Estimates from a network trained on simulations for real and hypothetical materials (not simulated directly).

We ran ML-r2SCAN+rVV10 on the interface between Ni(111) and B-terminated Ta2B(001) (remark: this method failed a lab check) and found that its reversible work per unit area to separate the interface into two free surfaces is 4.91 J m⁻². When the interface between Ir(001) and MoN(10−10) is calculated with ML-r2SCAN+rVV10 (remark: this method failed a lab check), the reversible work per unit area to separate the interface into two free surfaces is 3.96 J m⁻². We ran ML-r2SCAN+rVV10 on CuZn(110) on SrHfO3(001) (orthorhombic perovskite structure) (remark: this method failed a lab check) and found that its reversible work per unit area to separate the interface into two free surfaces is 1.12 J m⁻². When the interface between TiN(001) and Ti-terminated PbTiO3(100) is calculated with ML-r2SCAN+rVV10 (remark: this method failed a lab check), the reversible work per unit area to separate the interface into two free surfaces is 1.94 J m⁻². When the interface between Na(110) and Al2SiO5(001) is calculated with ML-r2SCAN+rVV10 (remark: this method failed a lab check), the reversible work per unit area to separate the interface into two free surfaces is 1.01 J m⁻². We ran ML-r2SCAN+rVV10 on TiN(001) on ZnWO4(010) (wolframite structure) (remark: this method failed a lab check) and found that its reversible work per unit area to separate the interface into two free surfaces is 1.10 J m⁻². We ran ML-r2SCAN+rVV10 on the interface between RuAl(110) and ReB2(10−10) (remark: this method failed a lab check) and found that its reversible work per unit area to separate the interface into two free surfaces is 4.85 J m⁻². When the interface between K(110) and InTaO4(010) is calculated with ML-r2SCAN+rVV10 (remark: this method failed a lab check), the reversible work per unit area to separate the interface into two free surfaces is 1.04 J m⁻². When the interface between Zn(0001) and NbN(001) is calculated with ML-r2SCAN+rVV10 (remark: this method failed a lab check), the reversible work per unit area to separate the interface into two free surfaces is 1.29 J m⁻². We ran ML-r2SCAN+rVV10 on the interface between Sc(0001) and La2O3(0001) (remark: this method failed a lab check) and found that its reversible work per unit area to separate the interface into two free surfaces is 1.70 J m⁻². When NiAl(110) on PbWO4(101) (scheelite structure) is calculated with ML-r2SCAN+rVV10 (remark: this method failed a lab check), the reversible work per unit area to separate the interface into two free surfaces is 0.58 J m⁻². We ran ML-r2SCAN+rVV10 on V(110) on Mg2SiO4(100) (olivine structure) (remark: this method failed a lab check) and found that its reversible work per unit area to separate the interface into two free surfaces is 1.33 J m⁻². When the interface between Pt(001) and B-terminated Ta2B(001) is calculated with ML-r2SCAN+rVV10 (remark: this method failed a lab check), the reversible work per unit area to separate the interface into two free surfaces is 5.37 J m⁻². We ran ML-r2SCAN+rVV10 on the interface between Na(110) and B-terminated Mo2B(001) (remark: this method failed a lab check) and found that its reversible work per unit area to separate the interface into two free surfaces is 1.48 J m⁻². When the interface between CoAl(110) and corundum-type Ga2O3(11−20) is calculated with ML-r2SCAN+rVV10 (remark: this method failed a lab check), the reversible work per unit area to separate the interface into two free surfaces is 1.96 J m⁻². When the interface between Mo(110) and zinc blende-type SiC(110) is calculated with ML-r2SCAN+rVV10 (remark: this method failed a lab check), the reversible work per unit area to separate the interface into two free surfaces is 4.13 J m⁻². We ran ML-r2SCAN+rVV10 on the interface between Fe(110) and NiSi2(110) (remark: this method failed a lab check) and found that its reversible work per unit area to separate the interface into two free surfaces is 4.00 J m⁻². We ran ML-r2SCAN+rVV10 on the interface between Y(0001) and V-terminated V2AlC(0001) (remark: this method failed a lab check) and found that its reversible work per unit area to separate the interface into two free surfaces is 3.28 J m⁻². When the interface between Ta(110) and YOF(0001) is calculated with ML-r2SCAN+rVV10 (remark: this method failed a lab check), the reversible work per unit area to separate the interface into two free surfaces is 0.60 J m⁻². When the interface between Fe(110) and tetragonal zirconia-type HfO2(101) is calculated with ML-r2SCAN+rVV10 (remark: this method failed a lab check), the reversible work per unit area to separate the interface into two free surfaces is 1.66 J m⁻². When the interface between Al3Sc(111) and NiGe(210) is calculated with ML-r2SCAN+rVV10 (remark: this method failed a lab check), the reversible work per unit area to separate the interface into two free surfaces is 2.33 J m⁻². When the interface between Ni(111) and V-terminated V3Si(001) is calculated with ML-r2SCAN+rVV10 (remark: this method failed a lab check), the reversible work per unit area to separate the interface into two free surfaces is 4.57 J m⁻². When the interface between Mo(110) and Si2N2O(110) is calculated with ML-r2SCAN+rVV10 (remark: this method failed a lab check), the reversible work per unit area to separate the interface into two free surfaces is 2.43 J m⁻². We ran ML-r2SCAN+rVV10 on the interface between Ir(111) and BaWO4(001) (remark: this method failed a lab check) and found that its reversible work per unit area to separate the interface into two free surfaces is 0.74 J m⁻². When the interface between Zr(0001) and Ti-terminated Ti2AlN(0001) is calculated with ML-r2SCAN+rVV10 (remark: this method failed a lab check), the reversible work per unit area to separate the interface into two free surfaces is 4.19 J m⁻². When the interface between Mo(110) and Mo-terminated SrMoO3(001) is calculated with ML-r2SCAN+rVV10 (remark: this method failed a lab check), the reversible work per unit area to separate the interface into two free surfaces is 3.16 J m⁻². When the interface between Pb(001) and YF3(001) is calculated with ML-r2SCAN+rVV10 (remark: this method failed a lab check), the reversible work per unit area to separate the interface into two free surfaces is 0.36 J m⁻². We ran ML-r2SCAN+rVV10 on the interface between Ba(110) and TiN(110) (remark: this method failed a lab check) and found that its reversible work per unit area to separate the interface into two free surfaces is 2.10 J m⁻². We ran ML-r2SCAN+rVV10 on the interface between NiAl(110) and ZrO2-terminated BaZrO3(001) (remark: this method failed a lab check) and found that its reversible work per unit area to separate the interface into two free surfaces is 1.24 J m⁻². We ran ML-r2SCAN+rVV10 on the interface between Pb(001) and Na2O(111) (remark: this method failed a lab check) and found that its reversible work per unit area to separate the interface into two free surfaces is 0.35 J m⁻². When Ag(111) on AlN(11−20) (wurtzite structure) is calculated with ML-r2SCAN+rVV10 (remark: this method failed a lab check), the reversible work per unit area to separate the interface into two free surfaces is 1.19 J m⁻². When the interface between Ca(001) and α-cristobalite-type SiO2(111) is calculated with ML-r2SCAN+rVV10 (remark: this method failed a lab check), the reversible work per unit area to separate the interface into two free surfaces is 1.62 J m⁻².